Output of a DFT surrogate (not first-principles results)

## a-Ca₀.₇Al₀.₃O₁.₁₅ deposited on GaN
ML-r²SCAN with hybrid band edges results
remark: a learned potential made the glass; this method failed a lab check
electron barrier: 1.5 eV